Rough figures, taken from calculations and perturbed at random

monoclinic HfO2 [P21/c], substitutional tantalum on the hafnium sublattice beside nitrogen replacing an oxygen atom / approximate HSE06 / binding energy of the 0 complex 0.42 eV